Machine-learning estimates, not calculations

P63/mmc PtSn(10-11) on an I41/amd MoB(001) substrate was studied in surrogate r2SCAN+rVV10, where its work of separation equals 2.7 J/m². P-421m BaS3(001) on Pn-3m SiC2N4(100) was studied in surrogate r2SCAN+rVV10, where its work of separation equals 1.3 J/m². Pbcn AlTaO4(010) on a Pmc21 ScAlN2(010) [wurtzite (10-10)] substrate was studied in surrogate r2SCAN+rVV10, where its work of separation equals 2.9 J/m². Within surrogate r2SCAN+rVV10, Pnnm FeP2(101) on a P21/c As2Se3(010) substrate is found to have a work of separation of 0.6 J/m².